Estimates, from a fitted model

# ML-estimated energy gap [eV]
GdHo4Al3O12, 6.8
Na2TeI2Br4, 1.8
Ba3.35Gd0.099Pr0.561Bi3, 0.24
Sn2Bi2O7, 2.8
Cd3Nb2S8, 1.9
Rb2S2.7Se0.3 (space group Cmc21), 2.2
Co0.108Cu1.692S, 1.6
OSe, 3.1
RbMgSb, 1.0
Tb2B2SeO5, 3.7
NaLa2(SiO3)3F, 6.8
Hf0.18Ti0.82Se2, 0.09
Sr2CaAlN3, 2.5
Rb2RhSeF3, 2.0
K2TeBr1.5Cl4.5, 2.3
Rb3LiMg3CdCl12, 6.1
AlTlTe2 (space group I-42d), 1.4
In2Bi4Ba4S13, 1.5
Ga1.65Cu0.2Se2.8, 1.9
Cu5Br2O4, 1.6
FeSbTe, 0.17
NbCu3S1.23Se2.77, 2.2
ErO6SbSr2, 4.1
GaCuTeO, 1.1
Sr2Os2HfS5, 0.64
MnPbSe4, 0.9
Cs2SBr6, 2.2
Pd0.99Pt0.01O2, 0.63
Hf5Ta2N10, 1.6
RbGeAsSe5, 1.8
RbSnSb, 0.50
Ta2Ca4O9 (space group P-3c1), 4.9